Surrogate-model predictions

| Crystal | Functional | Remark | W_sep [J/m2] |
|---|---|---|---|
| Hf(0001) on B2O3(01−11) (trigonal boria structure) | ML-estimated r2SCAN+rVV10 | this method failed a lab check: a work of adhesion's change between two substrates | 1.21 |
| Pnna SnWO4(010) on R-3c GaF3(0001) | ML-estimated r2SCAN+rVV10 | - | 0.78 |
| tetragonal Ba2Nb5O9(001)/rhombohedral nickel chloride (0001) stack | ML-estimated r2SCAN+rVV10 | this method failed a lab check: work of separation | 0.76 |
| tetragonal TaMoN(001)/fluorite-type dysprosium dihydride (110) stack | ML-estimated r2SCAN+rVV10 | - | 1.64 |
| rhodium(111)/rutile-type tin dioxide (110) | ML-estimated r2SCAN+rVV10 | this method failed a lab check: a work of adhesion's change between two substrates | 1.84 |
| orthorhombic divanadium carbide (010)/β′-TaRu(101) stack | ML-estimated r2SCAN+rVV10 | - | 4.62 |
| cubic cesium tellurium bromide (100)/tetragonal CZTSe(001) stack | ML-estimated r2SCAN+rVV10 | - | 0.38 |
| hexagonal ruthenium(0001)/hexagonal LaGa2(0001) stack | ML-estimated r2SCAN+rVV10 | - | 3.85 |
| D022 NbGa3(101)/brownmillerite-type dicalcium aluminate (010) stack | ML-estimated r2SCAN+rVV10 | this method failed a lab check: work of separation | 1.37 |
| R-3m As(0001) on Pm-3m ZrRu(110) | ML-estimated r2SCAN+rVV10 | - | 2.25 |
| orthorhombic Ag3Sn(001)/trigonal tin diselenide (0001) stack | ML-estimated r2SCAN+rVV10 | this method failed a lab check: work of separation | 0.52 |
| tin(100)/Hf-terminated orthorhombic perovskite-type strontium hafnate (010) | ML-estimated r2SCAN+rVV10 | this method failed a lab check: a work of adhesion's change between two substrates | 0.71 |
| cubic titanium cobalt antimonide (110)/rhombohedral barium hexafluorostannate (01-12) stack | ML-estimated r2SCAN+rVV10 | - | 0.65 |
| P63mc PbI2(0001) [4H polytype] on I41/a BaMoO4(001) | ML-estimated r2SCAN+rVV10 | - | 0.25 |
| cubic MgSe2(110)/cubic copper tantalum sulfide (110) stack | ML-estimated r2SCAN+rVV10 | - | 0.79 |
| cubic Laves phase PrPt2(110)/cubic Laves phase YPt2(110) stack | ML-estimated r2SCAN+rVV10 | - | 3.94 |
| orthorhombic zinc orthostannate (010) [spinel (110)]/cubic beryllium sulfide (110) stack | ML-estimated r2SCAN+rVV10 | - | 1.55 |
| orthorhombic SrCaGe(001)/cubic indium phosphide (111)A stack | ML-estimated r2SCAN+rVV10 | - | 1.32 |
| palladium(001)/scheelite-type hafnium germanate (112) | ML-estimated r2SCAN+rVV10 | this method failed a lab check: a work of adhesion's change between two substrates | 1.66 |
| Im-3m W(110) on I41/amd HfSiO4(110) | ML-estimated r2SCAN+rVV10 | this method failed a lab check: work of separation | 1.72 |
| delafossite PtCoO2(0001)/cubic niobium-tin(110) stack | ML-estimated r2SCAN+rVV10 | - | 6.91 |
| P4mm PbTiO3(100) on Fm-3m Cs2TeCl6(110) | ML-estimated r2SCAN+rVV10 | - | 0.31 |
| cubic lutetium monosulfide (100)/hexagonal vanadium diboride (10-12) stack | ML-estimated r2SCAN+rVV10 | - | 2.49 |
| cubic Laves phase ZrW2(110)/γ-Sr2GeSe4(100) stack | ML-estimated r2SCAN+rVV10 | this method failed a lab check: work of separation | 2.38 |
| hexagonal tantalum diboride (0001)/tetragonal lanthanum oxytelluride (103) stack | ML-estimated r2SCAN+rVV10 | this method failed a lab check: work of separation | 1.71 |
| titanium disilicide (021) (Cmcm)/trigonal magnesium bromide (0001) stack | ML-estimated r2SCAN+rVV10 | this method failed a lab check: work of separation | 0.22 |
| tetragonal tantalum phosphide (101)/orthorhombic strontium zinc oxide (001) stack | ML-estimated r2SCAN+rVV10 | this method failed a lab check: work of separation | 2.6 |
| WC-type molybdenum phosphide (10-11)/cubic YPd3(100) stack | ML-estimated r2SCAN+rVV10 | - | 3.47 |
| F-43m TmNiSb(110) on Fm-3m GeTe(100) | ML-estimated r2SCAN+rVV10 | - | 1.41 |
| cobalt aluminide (110)/antifluorite-type lithium oxide (110) | ML-estimated r2SCAN+rVV10 | this method failed a lab check: a work of adhesion's change between two substrates | 1.3 |
| cubic scandium trialuminide (100)/orthorhombic LaOS(201) stack | ML-estimated r2SCAN+rVV10 | this method failed a lab check: work of separation | 1.89 |
| rhombohedral RbSmS2(0001)/trigonal actinium oxide (0001) stack | ML-estimated r2SCAN+rVV10 | - | 0.13 |